Surrogate-model predictions

[ML-predicted HSE06 hybrid DFT] monoclinic ZrO2, In incorporated on the Zr sublattice neighboring La incorporated on the Zr sublattice (In(Zr)–La(Zr)): Eb for In(Zr)′ + La(Zr)′ ⇌ (In(Zr)-La(Zr))′′ (energy released on pairing) = -0.03 eV
[estimated HSE06 hybrid DFT] garnet Y3Al5O12, interstitial Br (Br(i)) diffusion, q = +1: migration barrier = 0.77 eV
[estimated HSE06 hybrid DFT] α-quartz SiO2 (P3_221), Si-site vacancy neighboring Cr in an interstitial position (V(Si)–Cr(i)): Eb for V(Si)× + Cr(i)• ⇌ (V(Si)-Cr(i))• (energy released on pairing) = 5 eV
[surrogate r2SCAN meta-GGA] 3C-SiC, V(Si)-mediated Ca(Si) diffusion, q = -4: migration barrier = 4.04 eV
[ML-estimated HSE06 hybrid DFT] zinc blende BAs, interstitial Ta (Ta(i)) diffusion, q = -1: migration barrier = 2.07 eV
[ML-HSE06 hybrid DFT] beta-Si3N4, O incorporated on the N sublattice neighboring Re incorporated on the Si sublattice (O(N)–Re(Si)) (remark: shallow levels aren't counted): (+2/+1) charge transition level above the VBM = 1.68 eV
[ML-estimated HSE06 hybrid DFT] wurtzite GaN (P6_3mc), Zn incorporated on the Ga sublattice neighboring Mn in an interstitial position (Zn(Ga)–Mn(i)): Eb for Zn(Ga)′ + Mn(i)••• ⇌ (Zn(Ga)-Mn(i))•• (energy released on pairing) = 2.27 eV
[surrogate HSE06 hybrid DFT] Si2N2O (Cmc2_1), F incorporated on the N sublattice neighboring S incorporated on the O sublattice (F(N)–S(O)): Eb for F(N)× + S(O)× ⇌ (F(N)-S(O))× (energy released on pairing) = 0.85 eV
[surrogate HSE06 hybrid DFT] c-BN, S incorporated on the N sublattice neighboring Y incorporated on the B sublattice (S(N)–Y(B)): Eb for n-type limit, EF = Ec (energy released on pairing) = 0.2 eV
[ML-predicted r2SCAN meta-GGA] fluorite-type NiSi2, V(Si)-mediated S(Si) diffusion: migration barrier = 1.53 eV
[ML-HSE06 hybrid DFT] cuprite (Cu2O), F incorporated on the O sublattice neighboring Li in an interstitial position (F(O)–Li(i)) (remark: shallow levels aren't counted): (+2/0) charge transition level above the VBM = 0.28 eV
[ML-predicted HSE06 hybrid DFT] alpha-quartz GeO2, Ca incorporated on the Ge sublattice neighboring La incorporated on the Ge sublattice (Ca(Ge)–La(Ge)) (remark: shallow levels aren't counted): (-1/-2) charge transition level above the VBM = 3.44 eV
[ML-HSE06 hybrid DFT] monoclinic HfO2 (P2_1/c), P incorporated on the O sublattice neighboring Ti incorporated on the Hf sublattice (P(O)–Ti(Hf)): Eb for neutral pair from neutral constituents (energy released on pairing) = 0.76 eV
[ML-HSE06 hybrid DFT] alpha-Al2O3, Be incorporated on the Al sublattice neighboring Mo incorporated on the Al sublattice (Be(Al)–Mo(Al)): Eb for Be(Al)′ + Mo(Al)× ⇌ (Be(Al)-Mo(Al))′ (energy released on pairing) = 0.24 eV
[ML-estimated HSE06 hybrid DFT] rutile SnO2 (P42/mnm), N on O's site next to W on Sn's site (remark: shallow levels aren't counted): (+2/+1) charge transition level above the VBM = 0.95 eV
[ML-estimated HSE06 hybrid DFT] InGaZnO4 (P2/m), I on O's site next to Sc on Zn's site, an ordered alloy: Eb for EF = Ev + Eg/2 (energy released on pairing) = -0.31 eV